Estimated by a model fitted to DFT

A complex of Ti replacing a Ga atom and interstitial As in zinc-blende GaAs was studied in ML-predicted HSE06, where its fixed-charge binding energy for Ti_Ga(+1) + As_i(+1) → Ti_Ga–As_i(+2) equals 0.15 eV.

A nearest-neighbor pair of a hydrogen atom at an interstitial site and a lithium atom occupying an aluminum site in α-Al2O3 was studied in estimated HSE06 (remark: shallow levels aren't counted), where its transition level below conduction band (0/-1) equals 6.96 eV.